Compound, Symmetry, Theory, Formation enthalpy [eV/atom]
Ce2Tl12P3H2S2Br9, P2221, ML-r²SCAN+rVV10, -0.92
AlNb4Te4Se4, F-43m, ML-r²SCAN+rVV10, -0.82
P4S5O5, P21/m, ML-HSE, -1.10
Y2Rh3Ge, P63/mmc, ML-r²SCAN, -0.91